Estimates for ideal, clean interfaces

monoclinic Pt3Si (10-1)/cubic Ba2MgWO6 (110) junction by ML-estimated r2SCAN+rVV10 (remark: this method failed a lab check: work of separation) -> W_sep 1.4 J/m^2
P63/mmc Er(10-10) on P4/nmm LiOH(001) by ML-estimated r2SCAN+rVV10 (remark: this method failed a lab check: work of separation) -> W_sep 0.9 J/m^2
cubic HfN (100)/monoclinic BiScO3 (010) junction by ML-estimated r2SCAN+rVV10 (remark: this method failed a lab check: work of separation) -> W_sep 3 J/m^2
orthorhombic Ni2Si (100)/tetragonal Fe2B (001) junction by ML-estimated r2SCAN+rVV10 -> W_sep 4.4 J/m^2
hexagonal MgB2 (10-10)/monoclinic Ta2O5 (100) junction by ML-estimated r2SCAN+rVV10 (remark: this method failed a lab check: work of separation) -> W_sep 1.7 J/m^2